Estimated by a model fitted to DFT

Compound & Symmetry & System & Theory & Remark & Result \\
\hline
α-quartz SiO2 & - & (Mg(Si)–I(O)) defect complex & ML-HSE06 & shallow levels aren't counted & transition level above valence band (+3/+2) 1.01 eV \\
sphalerite (ZnS) & - & (Co(i)–Nb(Zn)) defect complex & ML-estimated HSE06 & - & binding energy (positive if they attract) (Fermi level at mid-gap) -0.29 eV \\
Al5Y3O12 & Ia-3d & migration of the Br interstitial, garnet, charge state -1 & ML-r2SCAN & - & migration barrier 1.06 eV \\
Si & Fd-3m & migration of the B interstitial, diamond-cubic, charge state +3 & ML-predicted r2SCAN & - & migration barrier 0.45 eV \\
wurtzite GaN & P63mc & (Ti(Ga)–Mo(Ga)) defect complex & surrogate HSE06 & - & binding energy (positive if they attract) (Mo_Ga(+2) + Ti_Ga(+1) → Mo_Ga–Ti_Ga(+3)) -0.81 eV \\
monoclinic HfO2 & P21/c & interstitial H next to interstitial Hf & surrogate HSE06 & - & binding energy (positive if they attract) (H_i(-1) + Hf_i(0) → H_i–Hf_i(-1)) 0.85 eV \\
CuAu-I ordered GaInAs2 & - & (Sc(In)–C(Ga)) defect complex, alloy with ordered site occupancy & surrogate HSE06 & - & binding energy (positive if they attract) (C_Ga(+1) + Sc_In(0) → C_Ga–Sc_In(+1)) 0.04 eV \\
β-Ga2O3 & C2/m & (Li(i)–Si(O)) defect complex & estimated HSE06 & - & binding energy (positive if they attract) (Si_O(+4) + Li_i(+1) → Si_O–Li_i(+5)) -1.2 eV \\